Surrogate-model predictions

Compound	Space group	System	Method	Remark	Result
cuprite (Cu2O)	-	interstitial H atom with the N_i defect as its nearest neighbour	ML-HSE06	-	binding energy (positive if they attract) (H_i(+1) + N_i(0) → H_i–N_i(+1)) 1.18 eV
silicon	-	substitutional In on the Si sublattice paired with Pd at a Si site	ML-estimated HSE06	-	binding energy (positive if they attract) (In_Si(0) + Pd_Si(+1) → In_Si–Pd_Si(+1)) 1.31 eV
SiGe, ordered as zinc blende (the real alloy is random)	-	Re at a site normally held by Ge adjacent to Mg at a site normally held by Si	ML-estimated HSE06	-	binding energy for all-neutral constituents 2.42 eV
w-AlN	-	silver substituting for aluminum next to silicon replacing an aluminum atom	ML-HSE06	-	binding energy (positive if they attract) (Ag_Al(-1) + Si_Al(+1) → Ag_Al–Si_Al(0)) 0.78 eV
rutile TiO2	-	P-on-O substitution and the O vacancy side by side	estimated HSE06	-	binding energy (positive if they attract) (P_O(+6) + v_O(+2) → P_O–v_O(+8)) 0.03 eV
monoclinic HfO2	P21/c	complex of Y in place of one Hf atom and an extra, interstitial Mn atom	ML-predicted HSE06	shallow levels aren't counted	+1/0 thermodynamic level (from VBM) 3 eV
zinc-blende GaAs	-	Ga_As-Sc_Ga pair	surrogate HSE06	-	binding energy, neutral complex from neutral partners 0.32 eV
β-Ga2O3	-	Se substituting for O in the first coordination shell of one Fe atom in an interstitial position	ML-estimated HSE06	-	fixed-charge binding energy (q = +2) 0.17 eV
cubic Y2O3	Ia-3	Fe_Y-V_Y pair	ML-estimated HSE06	shallow levels aren't counted	energy of the +2/+1 transition above the valence band top 0.63 eV
C	Fd-3m	nearest-neighbour configuration of Na at an interstitial site and Mg occupying one C site	ML-HSE06	shallow levels aren't counted	distance of the +1/0 level below the conduction band 3.82 eV
LaAlO3	R-3c	mobile interstitial Mo [0], rhombohedral	ML-predicted r2SCAN	-	migration barrier 1.53 eV
La2O3	P-3m1	As_O–V_O pair with charge +1, hexagonal	ML-estimated HSE06	-	hopping barrier for long-range diffusion 2.04 eV